None of the values below was calculated or measured; each is a machine-learned estimate of what the named method would yield. Some random noise has been added.

Going by ML-estimated HSE06, the defect-defect binding energy for the nearest-neighbour pair of Ge at a site normally held by Ga and an interstitial vanadium atom in zinc-blende GaSb (remark: all defects neutral) should be 0.3 eV.
For the complex formed when a single Ru interstitial joins a complex of one vacancy and one S on adjoining lattice sites in silicon (remark: all defects neutral), the ML-estimated HSE06 incremental interstitial binding energy is 3.9 eV.
System: one Zr atom in an interstitial position at the junction of IrSi and Si(110) (remark: an idealized interface); functional: ML-estimated r2SCAN; interface segregation energy (lowest-energy interface site minus semiconductor bulk site): -2.0 eV.
If ML-estimated HSE06 is used for a single Zr interstitial next to interstitial Zn in HfZrO4 (remark: all defects neutral), the resulting pair binding energy is about -1.1 eV.
With the ML-estimated HSE06 functional, the interstitial binding energy (relative to the existing neutral cluster and a distant neutral interstitial, positive if bound) for the Te4V complex in Si after capturing the N interstitial works out to 1.2 eV.
With ML-estimated HSE06, the pair binding energy (energy of the isolated neutral defects minus that of the neutral pair) for the first-neighbour pair formed by the Sb_S substitutional defect and one C atom in place of a host Mo atom in bulk 2H-MoS2 is about 2.3 eV.
Checked the ML-estimated r2SCAN segregation energy (dopant energy at the best interface site minus that inside the semiconductor) for Sn at a site normally held by Ge at the Mo/Ge(001) interface (remark: an idealized interface) and got -0.53 eV.
In the case of the Ti interstitial at the interface of ErAs on Ge(110) (remark: an idealized interface), the best-site segregation energy from ML-estimated r2SCAN is about -2.1 eV.
Our ML-estimated HSE06 estimate of the neutral binding energy (referenced to the two isolated neutral defects, positive if pairing is favoured) for Se occupying one Te site directly beside Sr substituting for Zn in ZnTe (F-43m) is about 1.2 eV.
The ML-estimated r2SCAN prediction for the relaxed separation work (lower of the values for leaving the impurity on the film or on the substrate) of Ta(110) bonded to Sr-ended SrHfO3(101) (orthorhombic perovskite structure) with Mg at an areal density of 13.6 nm^-2 in between (remark: not checked against measurements) is 0.8 J/m².
Estimated segregation energy per dopant atom for a single H interstitial at the interface of Si(111) with an overlayer of Mo3Ga (relaxed from COD 4003990) (remark: an idealized interface) (ML-estimated r2SCAN): -1.3 eV.
For interstitial Nb bound to the vacancy-centred Sb3V cluster in Ge, the attachment energy (one extra neutral interstitial joining a neutral cluster, positive if bound) at the ML-estimated HSE06 level of theory is 1.9 eV.
Q: What is the ML-estimated HSE06 defect-pair binding energy (all species neutral, positive for attraction) for the Pt_i defect paired with La occupying one Ge site at nearest-neighbour distance in Ge (Fd-3m)? A: 1.7 eV.
Applied to one Na atom in an interstitial position paired with substitutional Cd on the Sr site at nearest-neighbour distance in tetragonal SrTiO3 (remark: all defects neutral), ML-estimated HSE06 gives the defect-defect binding energy as 1.9 eV.
Entry for a layer of Pt(111) on a substrate of rhombohedral trifluoride-type AlF3(01-12) with 2.8 atoms/nm² of Cr sandwiched between them (remark: this method failed a lab check: a work of adhesion's change between two substrates): ML-estimated r2SCAN+rVV10 interfacial work of separation (both surfaces relaxed, impurity retained by the one that binds it more strongly) = 0.5 J/m².
Checked the ML-estimated HSE06 binding energy of the added interstitial for interstitial Co trapped by a vacancy with one In on neighbouring lattice sites in silicon (remark: all defects neutral) and got about 2.86 eV.
